amorphous In40.8Al6.1O18.6N34.5 by ML-r2SCAN with HSE06's shift (remark: a learned potential made the glass; this method failed a lab check) → estimated Tauc optical gap 1.57 eV
Mg3MnS4 (space group R-3) by ML-DFT-r2SCAN → shear modulus 49.0 GPa
M-LiTa3O8(110)/HgBeTe2(100) (P-4m2) [zincblende (110)] heterointerface by ML-r2SCAN+rVV10 with HSE06 band edges → valence band offset Ev(LiTa3O8) − Ev(HgBeTe2) -4.15 eV
CuAu(101) on top of YLF(112) by ML-r2SCAN+rVV10 with HSE06 band edges → electron injection barrier 4.49 eV
tetragonal silver indium sulfide (103)/cubic indium phosphide (111)A heterointerface, fit 4 by ML-r2SCAN+rVV10 with HSE06 band edges → valence band offset Ev(AgInS2) − Ev(InP) -0.16 eV
Ta2CrFeC3 (space group Cm) by ML-DFT-r2SCAN → plasma frequency ωp 2.12 eV
I-42d ZnSiAs2(100) on P-4m2 Ga2AsP(100) [zincblende (110)] by ML-r2SCAN+rVV10 with HSE06 band edges → valence band offset Ev(ZnSiAs2) − Ev(Ga2AsP) 0.05 eV
orthorhombic perovskite sodium magnesium fluoride (010)/hexagonal calcium monophosphide (10-10) heterointerface, fit 2 by ML-r2SCAN+rVV10 with HSE06 band edges → valence band offset Ev(NaMgF3) − Ev(CaP) -6.93 eV
amorphous Si30.8Mg6.8O50.6N11.9 by ML-r2SCAN+rVV10 (remark: a learned potential made the glass) → per-atom formation energy -2.55 eV atom⁻¹
Mg3BeAl3Ge2 (space group P-62m) by ML-DFT-r2SCAN → plasma frequency ωp 5.09 eV
lead manganese tungstate (space group P-4), (201) surface, from the bulk band edges by ML-DFT-HSE06 → ionization potential (IP) 5.60 eV
In0.125Ga0.875As0.125Sb0.875/Ga0.875In0.125As heterojunction grown on GaAs(001) by ML-HSE06 + SOC (remark: this method failed a lab check) → valence band offset Ev(In0.125Ga0.875As0.125Sb0.875) − Ev(In0.125Ga0.875As) 1.05 eV
HfSnO (space group P4/nmm) by ML-DFT-r2SCAN → electrical resistivity at 300 K 23.3 μΩ·cm
K2Ti2GaPdRh3 (space group I4122) by ML-DFT-r2SCAN → estimated band-gap energy 0.00 eV
Al4TeSe4S (space group P1), V_Al migration, ion charge: 2, path: the easiest by ML-HSE06 on a learned potential's paths → diffusion energy barrier 1.04 eV
BBeAu2 (space group P4/mmm), (212) surface by ML-DFT-r2SCAN → surface formation energy 0.70 J/m^2